Estimated by a model fitted to DFT

Q: What does ML-estimated HSE06 give for the Al vacancy directly beside one Mo atom in place of a host Al atom in 2H-AlN?
A: The neutral-state association energy is 3.89 eV.

Task: estimate the surrogate HSE06 result for a complex of Ta replacing an Al atom and a Mn_i interstitial in alpha-Al2O3 (R-3c).
Answer: energy released by the reaction Ta_Al(+2) + Mn_i(+3) → Ta_Al–Mn_i(+5) -1.99 eV

Task: estimate the estimated HSE06 result for the nearest-neighbour pair of an interstitial Li atom and substitutional O on the N site in wurtzite GaN (P63mc).
Answer: energy released by the reaction O_N(+1) + Li_i(+1) → O_N–Li_i(+2) -0.55 eV

Q: What does ML-predicted HSE06 give for the 1NN complex of the Na_Hf substitutional defect with Zr occupying one O site in HfZrO4 (Pc) (an ordered alloy)?
A: The fixed-charge binding energy for Na_Hf(-3) + Zr_O(+2) → Na_Hf–Zr_O(-1) is 2.17 eV.

Task: estimate the estimated HSE06 result for N substituting for O in the first coordination shell of Al occupying one Ga site in β-Ga2O3.
Answer: binding energy (positive if they attract) (Fermi level at the host's own trapped hole's level) -0.53 eV

Task: estimate the ML-estimated HSE06 result for a C_Zr substitution next to a Si_O substitution in monoclinic ZrO2.
Answer: binding energy (positive if they attract) (C_Zr(0) + Si_O(-2) → C_Zr–Si_O(-2)) 3.22 eV

Task: estimate the surrogate HSE06 result for In substituting for Ga beside Al on the Ga site in zinc-blende GaP.
Answer: binding energy (positive if they attract) (between neutral defects) 0.02 eV

Q: What does ML-predicted HSE06 give for the K_C-N_i pair in diamond (C)?
A: The pair binding energy (K_C(+1) + N_i(0) → K_C–N_i(+1)) is 3.83 eV.

Q: What does surrogate HSE06 give for one As atom in place of a host Si atom as a nearest neighbour of an interstitial Li atom in silicon?
A: The reaction energy gain for As_Si(+1) + Li_i(+1) + 2 e⁻ → As_Si–Li_i(0) is 0.04 eV.

Q: What does ML-predicted HSE06 give for a nearest-neighbor pair of P on the Sr site and Cd on the Sr site in tetragonal SrTiO3 (I4/mcm)?
A: The stabilization energy of the pair in Cd_Sr(0) + P_Sr(+3) → Cd_Sr–P_Sr(+3) is 0.26 eV.

Task: estimate the ML-estimated HSE06 result for a nearest-neighbor pair of Si at a Zn site and Ca replacing a Zn atom in InGaZnO4 (P2/m) (an ordered alloy).
Answer: binding energy (positive if they attract) (Ca_Zn(0) + Si_Zn(+2) → Ca_Zn–Si_Zn(+2)) 0.16 eV

Q: What does surrogate HSE06 give for Ca replacing a Ga atom paired with a Zn atom occupying a Ga site in zinc-blende GaAs (F-43m)?
A: The binding energy with the Fermi level at the conduction band's bottom is -0.29 eV.

Task: estimate the estimated HSE06 result for Sr at a site normally held by Ge and the N_O substitutional defect on neighbouring sites in alpha-quartz GeO2 (P3121).
Answer: binding energy (positive if they attract) (between neutral defects) 2.17 eV

Task: estimate the estimated HSE06 result for Ba substituting for In next to substitutional Si on the In sublattice in zinc-blende InP (F-43m).
Answer: binding energy (positive if they attract) (Fermi level at the valence band's top) 0.32 eV

Task: estimate the ML-estimated HSE06 result for the O_F-Ta_Ca complex in fluorite CaF2.
Answer: binding energy at E_F = the conduction band's bottom -0.46 eV

Task: estimate the surrogate HSE06 result for Au on C's site next to interstitial F in 4H-SiC.
Answer: binding energy (positive if they attract) (Au_C(+1) + F_i(-1) → Au_C–F_i(0)) 1.62 eV

Q: What does ML-HSE06 give for an extra Mn atom between lattice sites and Li occupying one Zr site on neighbouring sites in zircon-type ZrSiO4?
A: The complex binding energy, Li_Zr(-3) + Mn_i(+3) → Li_Zr–Mn_i(0) is 4.34 eV.

Task: estimate the surrogate HSE06 result for interstitial Co next to interstitial H in bixbyite Sc2O3.
Answer: energy gain upon Co_i(+1) + H_i(+1) → Co_i–H_i(+2) -0.01 eV

Q: What does ML-estimated HSE06 give for Cu at an interstitial site in the first coordination shell of a single As atom replacing O in wurtzite ZnO (P63mc)?
A: The neutral-state association energy is 2 eV.

Task: estimate the estimated HSE06 result for one In atom in place of a host Hf atom paired with Sb occupying one Si site at nearest-neighbour distance in hafnon, HfSiO4.
Answer: binding energy of the pair in charge state -4 -0.68 eV

Q: What does ML-estimated HSE06 give for In substituting for Si beside Be on the Si site in Si2N2O (Cmc21)?
A: The neutral complex dissociation energy is 1.18 eV.

Task: estimate the ML-HSE06 result for the Fe_i-K_i pair in wurtzite BeO.
Answer: binding energy (positive if they attract) (Fe_i(+2) + K_i(+1) → Fe_i–K_i(+3)) -1.22 eV

Task: estimate the surrogate HSE06 result for the Fe_Mg-Ti_Mg pair in rock-salt MgO.
Answer: energy lowering upon pairing, Fe_Mg(0) + Ti_Mg(0) → Fe_Mg–Ti_Mg(0) 0.28 eV

Task: estimate the ML-estimated HSE06 result for a Zn_Y substitution beside a Cl atom occupying an O site in C-type Y2O3.
Answer: energy lowering upon pairing, Cl_O(+1) + Zn_Y(+1) → Cl_O–Zn_Y(+2) 1.33 eV

Task: estimate the ML-predicted HSE06 result for Li on B's site next to interstitial Li in zinc-blende BAs.
Answer: binding energy (positive if they attract) (Li_B(0) + Li_i(+1) → Li_B–Li_i(+1)) 0.81 eV

Task: estimate the ML-estimated HSE06 result for a Cu interstitial paired with an O_i interstitial in α-quartz SiO2.
Answer: binding energy (positive if they attract) (Cu_i(+1) + O_i(-2) → Cu_i–O_i(-1)) 3.06 eV

Task: estimate the ML-HSE06 result for As on La's site next to La on Al's site in rhombohedral LaAlO3.
Answer: neutral-state association energy 0.76 eV

Q: What does ML-predicted HSE06 give for an extra, interstitial Mn atom beside a vacant Hf site in monoclinic HfO2 (P21/c)?
A: The binding energy (positive if they attract) (v_Hf(-1) + Mn_i(+2) → v_Hf–Mn_i(+1)) is 5.28 eV.

Q: What does ML-predicted HSE06 give for a complex of germanium on the tin site and a missing tin atom in α-SnO (P4/nmm)?
A: The binding energy for all-neutral constituents is 0.32 eV.

Task: estimate the ML-predicted HSE06 result for an Al atom occupying a B site next to substitutional Cl on the N sublattice in h-BN (P63/mmc).
Answer: complex binding energy with E_F at mid-gap 1.14 eV

Task: estimate the ML-estimated HSE06 result for the Fe_i-H_i complex in hexagonal La2O3.
Answer: binding energy of the pair in charge state +4 -0.27 eV

Task: estimate the ML-HSE06 result for a complex of a Bi atom occupying a Ge site and Sn at a Si site in SiGe, ordered as zinc blende (the real alloy is random).
Answer: complex binding energy, Bi_Ge(+1) + Sn_Si(0) → Bi_Ge–Sn_Si(+1) -0.03 eV